Estimated by a model fitted to DFT

3C-SiC (space group F-43m), nearest-neighbor pair of a N interstitial and Te in place of one C atom | ML-HSE06 | binding energy (attraction positive) for Te_C(+2) + N_i(-1) → Te_C–N_i(+1) 1.09 eV
monoclinic HfO2, interstitial Na next to interstitial Ni | ML-predicted HSE06 | binding energy (positive if they attract) (Na_i(+1) + Ni_i(0) → Na_i–Ni_i(+1)) 0.19 eV
ZrO2 (space group P21/c), interstitial Si atom in the -2 charge state, monoclinic | ML-HSE06 | migration energy 1.98 eV
wurtzite GaN (space group P63mc), Te_N-V_Ga pair | ML-predicted HSE06 | binding energy (positive if they attract) (Te_N(+1) + v_Ga(-1) → Te_N–v_Ga(0)) 4.2 eV
diamond cubic Si (space group Fd-3m), In on Si's site next to Pd on Si's site | surrogate HSE06 | binding energy of the -1 complex 0.59 eV
diamond, Br_C-K_i complex | ML-predicted HSE06 | energy gain upon Br_C(+3) + K_i(+1) → Br_C–K_i(+4) -2.49 eV
sapphire (Al2O3), N on the O sublattice as a nearest neighbour of Sc at a site normally held by Al | ML-HSE06 | binding energy of the complex formed via N_O(+1) + Sc_Al(0) → N_O–Sc_Al(+1) 0.38 eV
wurtzite AlN, Li on Al's site next to Re on Al's site | surrogate HSE06 | energy released by the reaction Li_Al(-2) + Re_Al(0) → Li_Al–Re_Al(-2) 0.29 eV
β-Ga2O3, Ti in place of one Ga atom beside Fe on the Ga site | surrogate HSE06 | binding energy, neutral complex from neutral partners 0.29 eV